Estimated by a model fitted to DFT

## Na(110) on top of FeB-structured ZrSi(111)
surrogate r2SCAN+rVV10 results
remark: this method has passed no lab check, and failed one on pairs that react
work of separation: 1.1 J/m^2

## hexagonal Cr2AlC(0001)/tetragonal Y2BiO2(001) interface
surrogate r2SCAN+rVV10 results
work of separation: 2.9 J/m^2

## hexagonal Hf(10-11)/β′-NbRu(110) interface
surrogate r2SCAN+rVV10 results
work of separation: 4.7 J/m^2

## NiAl(110) on top of CrB-structured YSi(111)
surrogate r2SCAN+rVV10 results
remark: this method has passed no lab check, and failed one on pairs that react
work of separation: 2.2 J/m^2

## TiN(001) on V2O5(001) (shcherbinaite structure)
surrogate r2SCAN+rVV10 results
remark: this method failed a lab check: a work of adhesion's change between two substrates
work of separation: 1.3 J/m^2

## monoclinic Hf2Te(100)/hexagonal AlN(11-20) interface
surrogate r2SCAN+rVV10 results
remark: this method failed a lab check: work of separation
work of separation: 1.3 J/m^2

## orthorhombic Ru5Si3(010)/L-Mg2NF(101) interface
surrogate r2SCAN+rVV10 results
remark: this method failed a lab check: work of separation
work of separation: 1.4 J/m^2

## fcc Pt(111)/rhombohedral Bi(01-12) interface
surrogate r2SCAN+rVV10 results
work of separation: 2.4 J/m^2

## NiAl(110) on top of berlinite-structured AlPO4(10−12)
surrogate r2SCAN+rVV10 results
remark: this method failed a lab check: a work of adhesion's change between two substrates
work of separation: 0.7 J/m^2

## I-42d MgGeAs2(100) on Pmc21 InGaN2(100) [wurtzite (11-20)]
surrogate r2SCAN+rVV10 results
work of separation: 1.8 J/m^2

## P42/mnm Ti2N(110) on Ibam Ba2ZnBi2(010)
surrogate r2SCAN+rVV10 results
remark: this method failed a lab check: work of separation
work of separation: 1.5 J/m^2

## tetragonal FePd(001)/tetragonal ZrO2(001) interface
surrogate r2SCAN+rVV10 results
remark: this method failed a lab check: work of separation
work of separation: 2.2 J/m^2

## I41md NbAs(001) on Fm-3m Au(100)
surrogate r2SCAN+rVV10 results
work of separation: 3.5 J/m^2

## TiSi2(010) [Fddd]/rhombohedral ZnSnF6(01-12) interface
surrogate r2SCAN+rVV10 results
remark: this method failed a lab check: work of separation
work of separation: 0.8 J/m^2

## bcc Mo(110)/hexagonal CuAlO2(10-10) interface
surrogate r2SCAN+rVV10 results
remark: this method failed a lab check: work of separation
work of separation: 1.9 J/m^2

## cubic LaSb(100)/trigonal Te(10-10) interface
surrogate r2SCAN+rVV10 results
remark: this method failed a lab check: work of separation
work of separation: 0.7 J/m^2